Surrogate-model predictions

ML-HSE06 gives the nearest-neighbour pair of a vacant Sc site and Y at a site normally held by Sc in cubic Sc2O3 in Ia-3 (remark: shallow levels aren't counted) a transition level above valence band (+1/0) of 0.96 eV.
ML-estimated HSE06 predicts that a nitrogen dopant on an oxygen site adjacent to the vanadium interstitial in m-ZrO2 has a complex binding energy (isolated defects minus complex) for Fermi level at the host's own trapped hole's level of -1.78 eV.
ML-predicted r2SCAN gives the +1 state of Fe_i in AlN in P63mc (wurtzite) an activation energy for migration of 1.26 eV.
estimated HSE06 predicts that a fluorine atom occupying a nitrogen site paired with a C_i interstitial in wurtzite GaN has a binding energy (positive if they attract) (between neutral defects) of 2.46 eV.